Approximate values from a learned model

Calculations on Nb4CoB4Rh3 [Pmma] with ML-r²SCAN yield a P(EF) of 5 %. Calculations on Sc₈CuGa₂ [C2/m] with ML-r²SCAN yield a P(EF) of 13 %.